Estimates, from a fitted model

material=YIr2Pb intermetallic, property=ML-estimated electrical resistivity, value=159 μΩ cm